At the ML-r2SCAN+rVV10 level, the (10-10) surface of K3Cu3Bi7Te14 in R-3 shows an E_surf of 0.36 J m⁻². According to ML-r2SCAN, the C₃₂H₃₄Cl₄O₆W₂(111̄) surface in No. 2 has an E_surf of 0.03 J m⁻². According to ML-r2SCAN, the (01-13) surface of Ba2Pd in P-3m1 has an E_surf of 0.33 J m⁻². At the ML-PBEsol level, the (110) surface of C13H7Cl3O3 in P-1 shows an E_surf of 0.07 J m⁻². According to ML-r2SCAN, the (103) surface of Hf4NbRu5 in P4/mmm has an E_surf of 2.51 J m⁻². According to ML-r2SCAN, the Be₅Ge₂N₁₀Si₃(001) surface in No. 4 has an E_surf of 2.21 J m⁻². According to ML-r2SCAN, the (011) surface of Ca2SnNbO6 in P1 has an E_surf of 0.81 J m⁻². According to ML-r2SCAN, the F₃₂K₁₆MgNi₇(001) surface in No. 47 has an E_surf of 0.33 J m⁻².